Surrogate-model predictions

ML-predicted r²SCAN+rVV10 predicts that hexagonal YSi2(10-10) deposited on tetragonal Cu2S(101) (remark: this method failed a lab check: work of separation) has a work of separation of 1.2 J/m². ML-predicted r²SCAN+rVV10 gives Fm-3m Xe(110) on Fm-3m SrCl2(111) a work of separation of 0.1 J/m². ML-predicted r²SCAN+rVV10 gives cubic VH2(110) deposited on cubic InP(110) (remark: this method failed a lab check: work of separation) a work of separation of 1.6 J/m². ML-predicted r²SCAN+rVV10 predicts that face-centered cubic Al(110) deposited on orthorhombic NiSi(011) has a work of separation of 2.4 J/m². ML-predicted r²SCAN+rVV10 predicts that ε-Ni3N(0001) deposited on cubic V3Sb(111) has a work of separation of 4.5 J/m². ML-predicted r²SCAN+rVV10 predicts that tetragonal MgF2(110) deposited on orthorhombic BaAu2P4(001) has a work of separation of 0.5 J/m². ML-predicted r²SCAN+rVV10 gives hexagonal GaN(10-10) deposited on orthorhombic ZnSiN2(100) a work of separation of 4.3 J/m². ML-predicted r²SCAN+rVV10 predicts that β-Co(110) deposited on tetragonal Mo3B2(201) has a work of separation of 4.7 J/m². ML-predicted r²SCAN+rVV10 gives antifluorite Be2C(111) deposited on tetragonal Cu2CdSiTe4(103) a work of separation of 0.6 J/m². ML-predicted r²SCAN+rVV10 predicts that orthorhombic FeAl6(100) deposited on cubic PbSe(100) (remark: this method failed a lab check: work of separation) has a work of separation of 0.9 J/m². ML-predicted r²SCAN+rVV10 gives tetragonal Ba2HfS4(001) deposited on cubic BAs(110) a work of separation of 0.7 J/m². ML-predicted r²SCAN+rVV10 predicts that a film of In(101) on B-terminated NbB2(0001) (remark: this method has passed no lab check, and failed one on pairs that react) has a work of separation of 1.8 J/m². ML-predicted r²SCAN+rVV10 predicts that tetragonal MoSi2(001) deposited on tetragonal Zr9S2(001) has a work of separation of 4.2 J/m². ML-predicted r²SCAN+rVV10 gives P63/m LaBr3(11-20) on P-3m1 SrMg2Sb2(10-11) a work of separation of 0.4 J/m². ML-predicted r²SCAN+rVV10 predicts that P42/mmc PtS(100) on P-3m1 Pr2O3(0001) has a work of separation of 1.4 J/m². ML-predicted r²SCAN+rVV10 gives P4/mmm PdHg(111) on Fm-3m Au(100) a work of separation of 2.3 J/m².